Properties predicted by machine learning for possibly hypothetical materials (not simulated directly):

We ran ML-r2SCAN, against HSE06's band edges on Na incorporated on the Zn sublattice (NaZn) in CuZn₂GaTe₄ (space group I-42m, no. 121) and found that its trap depth of the deepest defect level, relative to the nearest band edge is 0.175 eV.

We ran ML-r2SCAN+rVV10, against HSE06's band edges on Na on Mg's site in Cs4Mg3Cd3Te8 (space group I222) and found that its trap depth of the deepest defect level, relative to the nearest band edge is 0.67 eV.

We ran ML-r2SCAN, against HSE06's band edges on Rh incorporated on the Al sublattice (RhAl) in Al₄C₂SeS (space group I-4, no. 82) and found that its trap depth of the deepest defect level, relative to the nearest band edge is 0.89 eV.

We ran ML-r2SCAN, against HSE06's band edges on a B interstitial (Bᵢ) in Al₄GeO₈ (space group C2/m, no. 12) and found that its trap depth of the deepest defect level, relative to the nearest band edge is 2.28 eV.

We ran ML-r2SCAN+rVV10, against HSE06's band edges on As incorporated on the Se sublattice (AsSe) in Mg₂Cd₃Se₅ (space group I-4m2, no. 119) and found that its trap depth of the deepest defect level, relative to the nearest band edge is 0.98 eV.

We ran ML-r2SCAN, against HSE06's band edges on a H interstitial (Hᵢ) in Cu₂CdSnSe₂S₂ (space group C2, no. 5) and found that its trap depth of the deepest defect level, relative to the nearest band edge is 0.150 eV.

We ran ML-r2SCAN, against HSE06's band edges on Ni on Sn's site in Ac12SnO20 (space group I23) and found that its trap depth of the deepest defect level, relative to the nearest band edge is 1.63 eV.

We ran ML-r2SCAN+rVV10, against HSE06's band edges on a H interstitial (Hᵢ) in Nb₃TeI₇ (space group P3m1, no. 156) and found that its trap depth of the deepest defect level, relative to the nearest band edge is 0.49 eV.

We ran ML-r2SCAN, against HSE06's band edges on vanadium incorporated on the Ga sublattice in ZnGaAsS (space group R3m, no. 160) and found that its trap depth of the deepest defect level, relative to the nearest band edge is 0.470 eV.

We ran ML-r2SCAN, against HSE06's band edges on Li incorporated on the Mg sublattice (LiMg) in MgGeTeO₆ (space group P-31c, no. 163) and found that its trap depth of the deepest defect level, relative to the nearest band edge is 1.20 eV.

When a H interstitial (Hᵢ) in BaSrO₂ (space group R-3m, no. 166) is calculated with ML-r2SCAN, against HSE06's band edges, the trap depth of the deepest defect level, relative to the nearest band edge is 0.89 eV.

When P incorporated on the S sublattice (PS) in Mg₂ZnS₃ (space group Cc, no. 9) is calculated with ML-r2SCAN, against HSE06's band edges, the trap depth of the deepest defect level, relative to the nearest band edge is 1.72 eV.